# Output of a DFT surrogate for materials that may not exist

Crystal, Functional, Valence offset (film less substrate) [eV]
orthorhombic Sb₂Se₃ (100)/antifluorite Na₂Te (111) heterostructure, ML-r²SCAN+rVV10 with HSE06 band edges, -0.5